# A fitted model's guesses for materials that may not exist (not first-principles results)

Calculations on the (0001) surface of HfZn9Si3Rh10 (space group P63/mmc) with ML-r²SCAN yield a surface energy of 1.5 J/m2.